Machine-learning estimates, not calculations

With ML-r2SCAN+rVV10, we obtain for P63/mmc WS2(0001) on P63/mmc Al5C3N(0001) a work of separation of 0.65 J/m². Calculations on Nb2Se(001)/Be(10-11) with ML-r2SCAN+rVV10 yield a work of separation of 1.47 J/m². Calculations on Nb3Pt(111)/Li(111) with ML-r2SCAN+rVV10 yield a work of separation of 2.43 J/m². With ML-r2SCAN+rVV10, we obtain for F-43m CdS(110) on Fddd RuAl2(001) a work of separation of 1.32 J/m². Calculations on Zn(0001)/AlSb(110) with ML-r2SCAN+rVV10 (remark: this method failed a lab check: work of separation) yield a work of separation of 0.78 J/m². Calculations on Cu(110)/Fe3Al(110) with ML-r2SCAN+rVV10 yield a work of separation of 3.5 J/m². With ML-r2SCAN+rVV10, we obtain for Sr2NI(0001)/BiOI(001) a work of separation of 0.15 J/m². With ML-r2SCAN+rVV10, we obtain for Lu(0001)/Au(111) a work of separation of 3.99 J/m². Calculations on W5Si3(100)/Ag2BaGeS4(001) with ML-r2SCAN+rVV10 (remark: this method failed a lab check: work of separation) yield a work of separation of 1.44 J/m². Calculations on ErMg(110)/TcP3(100) with ML-r2SCAN+rVV10 (remark: this method failed a lab check: work of separation) yield a work of separation of 3.17 J/m². Calculations on NbAs(001)/Hf3Si2(100) with ML-r2SCAN+rVV10 yield a work of separation of 3.99 J/m². With ML-r2SCAN+rVV10, we obtain for Fm-3m Yb(111) on P63/mmc MoS2(0001) (remark: this method failed a lab check: work of separation) a work of separation of 1.36 J/m². With ML-r2SCAN+rVV10, we obtain for LuIr2(111)/Li(110) a work of separation of 2.79 J/m². With ML-r2SCAN+rVV10, we obtain for TiB2(10-11)/Ti2GaN(0001) a work of separation of 4.76 J/m². Calculations on Cu(111)/Ca(110) with ML-r2SCAN+rVV10 yield a work of separation of 1.97 J/m². Calculations on LaZn(110)/HfMo2(111) with ML-r2SCAN+rVV10 yield a work of separation of 3.47 J/m².